| Crystal | Space group | System | Functional | Remark | Result |
|---|---|---|---|---|---|
| La-Pd-Pt-In compound LaPdPtIn | P3̄m1 | - | ML-r2SCAN meta-GGA | - | plasma frequency 4.54 eV |
| LiPd(101̄0) [P6̄m2] on Cu₂WS₄(001) [I4̄2m] | - | - | ML-r2SCAN+rVV10 | this method failed a lab check | work of separation 0.99 J/m² |
| TaN(101̄1) [P6̄2m] on LaMg(100) [Pm3̄m] | - | - | ML-r2SCAN+rVV10 | this method failed a lab check | work of separation 2.58 J/m² |
| InNaBrCl | P4mm | - | ML-r2SCAN+rVV10 | - | hole mass 0.39 m_e |
| rubidium barium tantalum oxide RbBa₃TaO₆ | R3̄c | - | ML-HSE06 hybrid DFT | - | static permittivity 19.4 |
| Ti6NiS2 | P-62m | (11-21) surface | ML-BEEF-vdW, on RPBE's structures | - | adsorption energy of H by BEEF-vdW -1.15 eV |
| Ag₂ZrSe₂O₆F₂ | Cmce | Al-for-Zr substitution (Al_{Zr}) | ML-HSE06 hybrid DFT | further charges may be stable | transition level above valence band (0/-1) 0.59 eV |
| MoNa₅O₄N | Cmcm | - | ML-r2SCAN0 | - | predicted band gap 5.31 eV |
| amorphous As64Mg18Zn10In8 oxide | - | - | ML-r2SCAN meta-GGA | a learned potential made the glass | static dielectric constant 9.6 |
| cadmium beryllium selenide CdBe₂Se₃ | Fdd2 | Li-for-Cd substitution (Li_{Cd}), under the most favorable growth conditions for the defect | ML-r2SCAN with HSE06 band edges | further charges may be stable | formation energy with Fermi level in mid gap -0.52 eV |
| LaZn5 on SiGe(110) | - | - | ML-r2SCAN with HSE06 band edges | this method failed a lab check | electron barrier 0.64 eV |
| ordered Gd₄Co₅Bi₄I₁.₅Cl₁.₅ | P1̄ | - | ML-r2SCAN+rVV10 | - | energy of formation -0.72 eV per atom |
| Fe(110)–Zr-terminated CaZrO₃(010) interface | - | - | ML-r2SCAN+rVV10 with HSE06 band edges | - | electron barrier 2.04 eV |
| TiPdGe/AlP(001) stack | - | - | ML-r2SCAN meta-GGA | - | interface energy 0.80 J/m² |
| cerium uranium selenide CeUSe₅ | C2/c | - | ML-HSE06 hybrid DFT | - | predicted band gap 0.11 eV |
| silver lead fluoride Ag₃PbF₇ | Cm | - | ML-r2SCAN meta-GGA | - | mean electron mass 0.63 electron masses |